# Surrogate-model predictions for known or invented materials

When Pt2HfO6 (P4_2/mnm) is calculated with ML-HSE06, the estimated band gap E_g is 2.30 eV.
We ran ML-HSE06 on C13Se2 (P-4m2) and found that its estimated band gap E_g is 0.20 eV.
We ran ML-G0W0 with spin-orbit coupling on CsHSi2O5 (Pnma) and found that its estimated band gap E_g is 8.54 eV.
When AgSiH6 (P-1) is calculated with ML-HSE06, the estimated band gap E_g is 3.07 eV.